Estimated by a model fitted to DFT

polar orthorhombic HfO2, 1NN complex of substitutional Se on the O site with Si occupying one Hf site
functional: estimated HSE06
binding energy (positive if they attract) (Fermi level at the conduction band's bottom): 0.73 eV

anatase TiO2 (space group I41/amd), As on Ti's site next to interstitial vanadium (V, which isn't a vacancy)
functional: ML-estimated HSE06 hybrid DFT
E_bind (As_Ti^1+ + vanadium_i^3+ → (As_Ti–vanadium_i)^4+, positive means attraction): 0.13 eV

theta-Al2O3, B_Al-Te_O pair
functional: ML-predicted HSE06
binding energy associated with B_Al(+1) + Te_O(+3) → B_Al–Te_O(+4): 1.83 eV

bulk 2H-MoS2, complex of substitutional Na on the Mo sublattice and Sb substituting for Mo
functional: surrogate HSE06
binding energy of the -1 complex: 0.45 eV

quartz (SiO2) (space group P3221), one Y atom in place of a host Si atom and the Li interstitial on neighbouring sites
functional: ML-HSE06
remark: shallow levels aren't counted
E(+2/+1) − E_VBM: 0.17 eV

4H-SiC, As on the Si site next to Bi at a C site
functional: ML-predicted HSE06
equilibrium binding energy at mid-gap: -0.39 eV

rutile SnO2, K on Sn's site next to S on O's site
functional: ML-predicted HSE06
binding energy (positive if they attract) (K_Sn(-1) + S_O(0) → K_Sn–S_O(-1)): 2.8 eV

rutile GeO2, As on O's site next to interstitial Cl
functional: ML-estimated HSE06
remark: shallow levels aren't counted
0/-2 thermodynamic level below the CBM: 0.21 eV

diamond cubic Si (space group Fd-3m), interstitial Na atom adjacent to Zn occupying one Si site
functional: ML-estimated HSE06
E_B (neutral): 1.58 eV

germanium, gold in place of one germanium atom next to a phosphorus atom occupying a germanium site
functional: surrogate HSE06
energy lowering upon pairing, Au_Ge(-2) + P_Ge(+1) → Au_Ge–P_Ge(-1): 0.91 eV

C, Nb substituting C and migrating via a C vacancy carrying total charge -2, diamond-cubic
functional: ML-r2SCAN
migration enthalpy: 8.33 eV

ZrSiO4 (space group I41/amd), Ga(i) [+1], zircon-type
functional: estimated r2SCAN
activation energy for migration: 0.22 eV

bixbyite In2O3 (space group Ia-3), Zr on the In sublattice and Re on the In sublattice on neighbouring sites
functional: ML-HSE06
remark: shallow levels aren't counted
transition level above valence band (+3/+2): 1.98 eV

zinc-blende GaAs (space group F-43m), Ta in place of one Ga atom next to W at a Ga site
functional: ML-predicted HSE06
remark: shallow levels aren't counted
thermodynamic charge transition level (0/-1) from the valence band: 1.29 eV

wurtzite ZnO, As_O substitutional defect adjacent to substitutional Cu on the Zn site
functional: ML-HSE06
binding energy (attraction positive) for As_O(+3) + Cu_Zn(+1) → As_O–Cu_Zn(+4): 1.14 eV

monoclinic ZrO2 (space group P21/c), As-on-Zr substitution as a nearest neighbour of O at an interstitial site
functional: ML-estimated HSE06
binding energy (Fermi level at the host's own trapped hole's level): 0.03 eV

HfSiO4 (space group I41/amd), Ge-on-Si substitution paired with the Hf monovacancy at nearest-neighbour distance
functional: estimated HSE06
remark: shallow levels aren't counted
ε(+1/0) − E_V: 1.09 eV

HfZrO4 (space group Pc), nearest-neighbour configuration of a vacancy left by a missing Hf atom and Mg on the Hf sublattice, an ordered alloy
functional: surrogate HSE06
defect-pair binding energy for Mg_Hf(-1) + v_Hf(0) → Mg_Hf–v_Hf(-1): 1.23 eV

β-Ga2O3, nearest-neighbour configuration of Cu at an interstitial site and the Nb-on-Ga substitution
functional: ML-predicted HSE06
remark: shallow levels aren't counted
transition level above valence band (+1/-1): 4.09 eV

fluorite CeO2, As on the O site paired with interstitial F
functional: ML-HSE06
remark: shallow levels aren't counted
ε(+4/+2) − E_V: 1.65 eV

MgO (space group Fm-3m), extra, interstitial C atom beside P on the Mg site
functional: ML-predicted HSE06
energy released by the reaction P_Mg(+3) + C_i(+2) → P_Mg–C_i(+5): -0.95 eV

tetragonal SrTiO3 (space group I4/mcm), B replacing a Ti atom next to substitutional Zn on the Ti sublattice
functional: estimated HSE06
remark: shallow levels aren't counted
+1/0 charge-state transition energy above the VBM: 0.59 eV

wurtzite AlN, Al on N's site next to C on N's site
functional: ML-estimated HSE06
binding energy evaluated at the conduction band's bottom: -0.53 eV

β-Si3N4, Y substituting for Si with C at a site normally held by Si as its nearest neighbour
functional: ML-predicted HSE06
remark: shallow levels aren't counted
transition level above valence band (0/-1): 1.41 eV

A-type La2O3, Al on La's site next to Na on La's site
functional: ML-estimated HSE06
charge-neutral pair binding energy: 0.58 eV

Y3Al5O12 (space group Ia-3d), vacancy-assisted As on O sites (with V_O) [-1], garnet
functional: ML-HSE06
diffusion barrier: 3.77 eV

GaN, Ge_int^0, wurtzite
functional: ML-predicted r2SCAN
activation energy for migration: 1.2 eV

zinc-blende AlAs, V_As-N_i pair
functional: ML-HSE06
fixed-charge binding energy (q = +2): 2.1 eV

CoSi2, substitutional Cu on the Si sublattice diffusing with a Si vacancy, fluorite-type
functional: estimated r2SCAN
hopping barrier for long-range diffusion: 1.68 eV

InGaZnO4 (space group P2/m), complex of the In vacancy and interstitial Na, an ordered alloy
functional: estimated HSE06
Fermi-level-dependent binding energy at the conduction band's bottom: 2.59 eV

Sc2O3, interstitial Mn, q = 0, bixbyite
functional: surrogate r2SCAN
rate-limiting migration barrier: 0.79 eV

sphalerite ZnSe, nearest-neighbour pair of the K interstitial and La occupying one Zn site
functional: ML-predicted HSE06
binding energy (positive if they attract) (La_Zn(+1) + K_i(+1) + 2 e⁻ → La_Zn–K_i(0)): -0.17 eV